Rough figures, taken from calculations and perturbed at random.

Next is the complex formed by magnesium on the zirconium site and hydrogen in an interstitial position in baddeleyite (ZrO2), where approximate HSE06 puts the binding energy for Mg(Zr)[−2] + H(i)[+1] ⇌ (Mg(Zr)-H(i))[−1] (positive means attraction) at 0.85 eV.
According to approximate HSE06, the binding energy for Fermi level at the host's own trapped hole's level (positive means attraction) for the complex formed by gallium on the zirconium site and magnesium on the zirconium site in m-ZrO2 (remark: the host may rearrange around Ga_Zr–Mg_Zr(0); the host may rearrange around Ga_Zr(+2); the host may rearrange around Mg_Zr(+2)) equals about -0.19 eV.
What does approximate HSE06 give for the binding energy for Fermi energy at the conduction band edge (positive means attraction) of the complex formed by oxygen on the carbon site and phosphorus on the silicon site in 3C-SiC? about 0.80 eV.
According to approximate HSE06, the binding energy for Fermi energy at the conduction band edge (positive means attraction) for the complex formed by boron on the silicon site and oxygen on the carbon site in zinc blende SiC equals about 1.93 eV.
Applied to the complex formed by gallium on the magnesium site and nitrogen on the oxygen site in periclase (MgO), approximate PBE0 gives the binding energy for Ga(Mg)[+1] + N(O)[−1] ⇌ (Ga(Mg)-N(O))[0] (positive means attraction) as about 1.39 eV.
Approximate r2SCAN binding energy for Mg(Si)[0] + F(i)[+1] ⇌ (Mg(Si)-F(i))[+1] (positive means attraction) for the complex formed by magnesium on the silicon site and fluorine in an interstitial position in 4H-SiC: about 1.64 eV.
The approximate HSE06 value of the binding energy for Fermi energy at the valence band edge (positive means attraction) for the complex formed by boron on the silicon site and carbon on the silicon site in β-Si3N4 is 0.68 eV.
Approximate HSE06 | the complex formed by fluorine on the tellurium site and a missing cadmium atom in zinc blende CdTe | binding energy for F(Te)[+1] + v(Cd)[0] ⇌ (F(Te)-v(Cd))[+1] (positive means attraction) | 0.5 eV
